# ML estimates for materials that may not exist (not simulated directly)

With ML-r2SCAN+rVV10, we obtain for Ag3 Sb3 Sc2 in No. 63 a mean sound speed of 2.1 km/s. Calculations on BaCaMg4Pt2 in Cmcm with ML-r2SCAN meta-GGA yield a mean sound speed of 2.2 km/s. Calculations on ScPtAs in Pmm2 with ML-r2SCAN meta-GGA yield a mean sound speed of 2.6 km/s. With ML-r2SCAN+rVV10, we obtain for Au1 Cs1 S3 Sn1 in No. 12 a mean sound speed of 1.4 km/s. With ML-r2SCAN meta-GGA, we obtain for Tb6Ga23 in Fm-3m a mean sound speed of 2.7 km/s. With ML-r2SCAN meta-GGA, we obtain for In5 Rh4 Zn1 in No. 123 a mean sound speed of 2.3 km/s. Calculations on Bi8 Rh1 Se8 in No. 225 with ML-r2SCAN meta-GGA yield a mean sound speed of 1.7 km/s. Calculations on Ca3 Li1 Te4 in No. 221 with ML-r2SCAN+rVV10 yield a mean sound speed of 2.3 km/s. Calculations on Al1 Co2 In1 Ta4 in No. 187 with ML-r2SCAN meta-GGA yield a mean sound speed of 2.7 km/s. Calculations on MnRh4ZnSc2 in P4/mmm with ML-r2SCAN meta-GGA yield a mean sound speed of 3.2 km/s. Calculations on Ga3 Hf4 in No. 191 with ML-r2SCAN meta-GGA yield a mean sound speed of 3.2 km/s. With ML-r2SCAN+U, we obtain for Co2 Cs1 O4 in No. 59 a mean sound speed of 2.9 km/s. Calculations on Co1 O4 P2 in No. 166 with ML-r2SCAN meta-GGA yield a mean sound speed of 3.3 km/s. Calculations on Ge1 Ni4 O28 Re4 Te2 Ti1 in No. 149 with ML-r2SCAN+U yield a mean sound speed of 2.9 km/s. With ML-r2SCAN+rVV10, we obtain for I2 Mn1 O10 in No. 2 a mean sound speed of 2.4 km/s. With ML-r2SCAN meta-GGA, we obtain for Be2 Cu2 Ge1 O5 in No. 36 a mean sound speed of 3.8 km/s. Calculations on ZnCo12B6 in R-3m with ML-r2SCAN meta-GGA yield a mean sound speed of 4.2 km/s. Calculations on Ag2 Lu1 Ni8 in No. 183 with ML-r2SCAN meta-GGA yield a mean sound speed of 3.0 km/s. Calculations on Ag5Rh4Ga in P4/mmm with ML-r2SCAN meta-GGA yield a mean sound speed of 2.3 km/s. Calculations on Fe2 Ga1 S3 in No. 9 with ML-r2SCAN meta-GGA yield a mean sound speed of 2.9 km/s. Calculations on Ca3 In3 Pd2 Zr1 in No. 189 with ML-r2SCAN meta-GGA yield a mean sound speed of 2.3 km/s. With ML-r2SCAN+rVV10, we obtain for As4 Ba3 Ca3 P2 in No. 189 a mean sound speed of 2.7 km/s. With ML-r2SCAN meta-GGA, we obtain for Li1 Rh1 S2 in No. 227 a mean sound speed of 3.2 km/s. With ML-r2SCAN meta-GGA, we obtain for TiNi6Ag in P4/mmm a mean sound speed of 3.3 km/s. Calculations on Cu3 Ge4 Si1 in No. 1 with ML-r2SCAN meta-GGA yield a mean sound speed of 3.1 km/s. With ML-r2SCAN+rVV10, we obtain for Bi1 Cl3 La3 in No. 214 a mean sound speed of 2.1 km/s. With ML-r2SCAN meta-GGA, we obtain for Al3 Co2 La5 in No. 63 a mean sound speed of 2.1 km/s. Calculations on Cu3 Ir1 Ta4 in No. 47 with ML-r2SCAN meta-GGA yield a mean sound speed of 2.3 km/s. With ML-r2SCAN+rVV10, we obtain for Ba3 In2 P4 in No. 58 a mean sound speed of 2.6 km/s. With ML-r2SCAN+rVV10, we obtain for O5 P1 V1 in No. 85 a mean sound speed of 4.1 km/s. With ML-r2SCAN+rVV10, we obtain for Cu2 Ga1 In1 Te4 in No. 121 a mean sound speed of 2.2 km/s. Calculations on Al4 Hf1 Pd7 Zn6 in No. 12 with ML-r2SCAN meta-GGA yield a mean sound speed of 2.7 km/s.